Neural-network predictions for real and hypothetical materials (not calculations):

ML-r2SCAN+rVV10 run on Ba3VAs3Pb3O7 [P21/m] finished: formation energy per atom = -1.94 eV/atom
ML-hybrid DFT (HSE06) run on GdSc4Ge4BiTe13 [R3] finished: estimated band gap Eg = 1.41 eV
ML-r2SCAN+rVV10 with HSE06 band edges run on Ca3Si2As4 [C2/c], sulfur replacing arsenic, optimal growth conditions for forming the defect (remark: further charges may be stable) finished: defect formation energy at mid-gap = 0.77 eV
ML-DFT (r2SCAN) run on Cu2Pt5W [I4/mmm] finished: estimated band gap Eg = 0.00 eV
ML-DFT (r2SCAN) run on K6Ti2O7 [P21/c] finished: hole effective mass mp* = 18.8 mₑ
ML-DFT (r2SCAN) run on LiTl2AlF6 [P-62m], (11-21) surface finished: ionization energy = 6.88 eV
ML-DFT (r2SCAN) run on PtGa24B7N32 [P1] finished: formation energy per atom = -0.56 eV/atom
ML-DFT (r2SCAN) run on Ni3VSe3S [R3m] finished: plasma frequency = 1.29 eV